PuMgCu2P2 (P-4m2) was studied in ML-r²SCAN, where its shear modulus equals 55 GPa.